# Values estimated by a neural network

We ran ML-r2SCAN on BaNa₃Sn₂HgAu₂ (#8) and found that its energy of formation is -0.46 eV per atom.